## HfTi2RuCo2Al3 (Cm)
ML-r²SCAN results
interband part of Im ε(ω) at a photon energy of 1.5 eV: 26.1

## Ni6CoPt (Pm-3)
ML-r²SCAN results
degree of transport spin polarisation: 53 %